Estimated by a model fitted to DFT

ML-estimated r2SCAN+rVV10 predicts that MgAu(110) with a Ti3AlC2(0001) overlayer has a W_sep of 3.27 J/m^2.
ML-estimated r2SCAN+rVV10 gives Cmcm CrB(010) on Fm-3m HoS(100) a W_sep of 2.51 J/m^2.
ML-estimated r2SCAN+rVV10 gives Ti2N(111) with a CoPt(101) overlayer a W_sep of 4.52 J/m^2.
ML-estimated r2SCAN+rVV10 predicts that Nd2O2S(0001) with a SrPd5(10-10) overlayer (remark: this method failed a lab check: work of separation) has a W_sep of 1.36 J/m^2.
ML-estimated r2SCAN+rVV10 gives V2MoO8(010) with a Zr5Te4(100) overlayer (remark: this method failed a lab check: work of separation) a W_sep of 1.2 J/m^2.
ML-estimated r2SCAN+rVV10 gives Pt(001) on a HfSi2(101) (C49 structure) substrate (remark: this method has passed no lab check, and failed one on pairs that react) a W_sep of 4.87 J/m^2.
ML-estimated r2SCAN+rVV10 gives OsAl2(110) with a HfIr3(100) overlayer (remark: this method failed a lab check: work of separation) a W_sep of 4.99 J/m^2.
ML-estimated r2SCAN+rVV10 gives NaTmS2(0001) with a Si(111) overlayer a W_sep of 0.93 J/m^2.
ML-estimated r2SCAN+rVV10 gives TaS3(10-1) with a bcc W(110) overlayer a W_sep of 1.68 J/m^2.
ML-estimated r2SCAN+rVV10 gives LiZnN(110) with a K2PtCl6(110) overlayer a W_sep of 0.69 J/m^2.
ML-estimated r2SCAN+rVV10 predicts that I4/mmm K2MgH4(001) on P42/mnm GeO2(100) has a W_sep of 0.53 J/m^2.
ML-estimated r2SCAN+rVV10 gives P63mc AlN(10-10) on Pnnm RuP2(001) a W_sep of 2.39 J/m^2.
ML-estimated r2SCAN+rVV10 gives MgCl2(0001) with a NdCd(111) overlayer (remark: this method failed a lab check: work of separation) a W_sep of 0.28 J/m^2.
ML-estimated r2SCAN+rVV10 gives TmTl(110) with a CoGe(110) overlayer a W_sep of 2.66 J/m^2.
ML-estimated r2SCAN+rVV10 predicts that Zr(10-10) with a Nb2AlC(10-10) overlayer has a W_sep of 3.1 J/m^2.
ML-estimated r2SCAN+rVV10 predicts that Ba(110) on a LiYF4(101) (scheelite structure) substrate (remark: this method failed a lab check: a work of adhesion's change between two substrates) has a W_sep of 0.52 J/m^2.
ML-estimated r2SCAN+rVV10 predicts that NdPt2(110) with a Pt(100) overlayer has a W_sep of 4.07 J/m^2.
ML-estimated r2SCAN+rVV10 predicts that Zr3AlN(021) with a ScSi(010) overlayer has a W_sep of 2.37 J/m^2.
ML-estimated r2SCAN+rVV10 gives LaYO3(110) with a Pt(110) overlayer (remark: this method failed a lab check: work of separation) a W_sep of 1.81 J/m^2.
ML-estimated r2SCAN+rVV10 predicts that PtAl(100) with a Ni(110) overlayer has a W_sep of 3.56 J/m^2.
ML-estimated r2SCAN+rVV10 predicts that YPt3(110) with a NiAl(110) overlayer has a W_sep of 4.4 J/m^2.
ML-estimated r2SCAN+rVV10 predicts that cubic ZrO2(110) with a TiSi(110) overlayer (remark: this method failed a lab check: work of separation) has a W_sep of 1.7 J/m^2.
ML-estimated r2SCAN+rVV10 gives Fe(110) on a MoC(10−11) (tungsten carbide structure) substrate (remark: this method has passed no lab check, and failed one on pairs that react) a W_sep of 4.35 J/m^2.
ML-estimated r2SCAN+rVV10 gives InSb(110) with an Y2C(0001) overlayer (remark: this method failed a lab check: work of separation) a W_sep of 1.9 J/m^2.